# A fitted model's guesses

We ran ML-HSE06 on hexagonal WTeO in P63mc and found that its estimated band gap is 0.87 eV.
We ran ML-GW (G0W0 from HSE06) on trigonal ClPO3 in P-3m1 and found that its estimated band gap is 7.52 eV.
When NaOH·H2O in C2/m is calculated with ML-HSE06, the estimated band gap is 6.07 eV.
We ran ML-HSE06 on K2SrHfSe4 in P2/m and found that its estimated band gap is 1.73 eV.
When Sc16InGe7S32 in P-43m is calculated with ML-HSEsol, the estimated band gap is 0.00 eV.
We ran ML-HSE06 on As5H7ClNO4IrZn in P21/c and found that its estimated band gap is 2.46 eV.
When orthorhombic AlBe2PN4 in Imm2 is calculated with ML-HSE06, the estimated band gap is 5.00 eV.
We ran ML-HSE06 on monoclinic InCsCO3 in C2/m and found that its estimated band gap is 3.87 eV.
When tetragonal SnGaInHgP4 in I-4 is calculated with ML-HSE06, the estimated band gap is 1.13 eV.
We ran ML-HSE06 on orthorhombic MgGeAs in Pmn21 and found that its estimated band gap is 0.00 eV.
We ran ML-HSE06 on monoclinic Pt2LaAu3Ge2O12 in C2 and found that its estimated band gap is 0.89 eV.
We ran ML-HSE06 on Na2SbAs4P in R32 and found that its estimated band gap is 1.16 eV.
We ran ML-DD-RSH-CAM with spin-orbit coupling on orthorhombic Pr2NBrCl2 in Ibam (remark: 4f levels left out) and found that its estimated band gap is 4.95 eV.
When triclinic AuCaNa3S3 in P-1 is calculated with ML-HSE06, the estimated band gap is 3.03 eV.
We ran ML-HSE06 on orthorhombic TiHfO4 in P21212 and found that its estimated band gap is 4.35 eV.
When BaScAgTeSe2 in Cmcm is calculated with ML-HSE06, the estimated band gap is 1.23 eV.